| Compound | Functional | Remark | Tensile modulus [GPa] |
|---|---|---|---|
| melt-quenched amorphous Ti0.12Ge0.11Sb0.15Se0.62 | ML-r2SCAN+rVV10 | a learned potential made the glass | 21.3 |